Estimated by a model fitted to DFT

1. GaSe (0001) [P63/mmc]/ZnO (0001)B interface: ML-predicted r2SCAN+rVV10 work of separation 0.56 J/m²
2. P6/mmm ThNi2(0001) on R-3m Sr3P2O8(0001): ML-predicted r2SCAN+rVV10 (remark: this method failed a lab check: work of separation) work of separation 0.67 J/m²
3. W2C (101)/Pt2Si3 (0001) interface: ML-predicted r2SCAN+rVV10 work of separation 3.94 J/m²
4. Ni (100)/Cr3Si (100) interface: ML-predicted r2SCAN+rVV10 work of separation 4.76 J/m²
5. Ru2Si (010)/KLaS2 (10-14) interface: ML-predicted r2SCAN+rVV10 (remark: this method failed a lab check: work of separation) work of separation 1.33 J/m²
6. Pnnm FeAs2(010) on Pmc21 InGaN2(010) [wurtzite (10-10)]: ML-predicted r2SCAN+rVV10 work of separation 1.12 J/m²
7. NiAl (110)/Na (110) interface: ML-predicted r2SCAN+rVV10 work of separation 1.31 J/m²
8. RbLuSe2 (10-14)/cubic ZrO2 (111) interface: ML-predicted r2SCAN+rVV10 work of separation 0.71 J/m²
9. P-62m TaN(11-20) on Im-3m V(110): ML-predicted r2SCAN+rVV10 work of separation 5.23 J/m²
10. N-ended TaN (11−21) (ε-TaN structure)/Pd (111) interface: ML-predicted r2SCAN+rVV10 (remark: this method has passed no lab check, and failed one on pairs that react) work of separation 3.14 J/m²
11. NbC (100)/monoclinic BiVO4 (010) interface: ML-predicted r2SCAN+rVV10 (remark: this method failed a lab check: work of separation) work of separation 1.25 J/m²
12. W(110) on ZrO2(−111) (baddeleyite structure): ML-predicted r2SCAN+rVV10 (remark: this method failed a lab check: a work of adhesion's change between two substrates) work of separation 1.83 J/m²
13. I-42d CuGaSe2(110) on Pnma SrHfO3(010): ML-predicted r2SCAN+rVV10 work of separation 0.78 J/m²
14. CrO2 (110)/CaNb2O4 (100) interface: ML-predicted r2SCAN+rVV10 (remark: this method failed a lab check: work of separation) work of separation 2.54 J/m²
15. YVO4 (110) (zircon type)/Cu (001) interface: ML-predicted r2SCAN+rVV10 (remark: this method failed a lab check: a work of adhesion's change between two substrates) work of separation 0.85 J/m²
16. SrTiO3 (110)/RbCaF3 (110) interface: ML-predicted r2SCAN+rVV10 work of separation 1.15 J/m²